Properties predicted by machine learning for known or invented materials (not first-principles results)

When NdMgAl (space group P-62m) is calculated with ML-DFT-r2SCAN, the electrical resistivity at 300 K is 63 μΩ·cm.
When MnCu3Ag6Pd6 (space group P3m1) is calculated with ML-DFT-r2SCAN, the electrical resistivity at 300 K is 5 μΩ·cm.
We ran ML-DFT-PBEsol on BaRhGa2 (space group Cmcm) and found that its electrical resistivity at 300 K is 35 μΩ·cm.
When Si3Ni6GePd3Se20 (space group P6_3/mmc) is calculated with ML-DFT-r2SCAN, the electrical resistivity at 300 K is 95 μΩ·cm.
We ran ML-PBEsol with spin–orbit coupling on Ca2Zn3Al6 (space group P-62m) and found that its electrical resistivity at 300 K is 25 μΩ·cm.
We ran ML-DFT-r2SCAN on Ba4ZnRh4Au3 (space group R3m) and found that its electrical resistivity at 300 K is 66 μΩ·cm.
When ScMg2Pt (space group Fm-3m) is calculated with ML-PBEsol with spin–orbit coupling, the electrical resistivity at 300 K is 28 μΩ·cm.
We ran ML-DFT-r2SCAN on GdZn3O4 (space group Im-3) and found that its electrical resistivity at 300 K is 46 μΩ·cm.
We ran ML-DFT-r2SCAN on Li4Ca (space group R-3m) and found that its electrical resistivity at 300 K is 12 μΩ·cm.
When Li14Zn5CoPd11Au7 (space group F-43m) is calculated with ML-DFT-r2SCAN, the electrical resistivity at 300 K is 14 μΩ·cm.
We ran ML-DFT-r2SCAN on CaNi2P2 (space group C222_1) and found that its electrical resistivity at 300 K is 25 μΩ·cm.
When NiSn2Pt2 (space group P21) is calculated with ML-DFT-r2SCAN, the electrical resistivity at 300 K is 19 μΩ·cm.